A fitted model's guesses for real and hypothetical materials:

Calculations on Co4ZnAl5 in P4/mmm with ML-DFT-r2SCAN yield a predicted VBM–CBM gap of 0.00 eV.
Calculations on Sr2LaScO5 in C2/c with ML-r2SCANh yield a predicted VBM–CBM gap of 4.67 eV.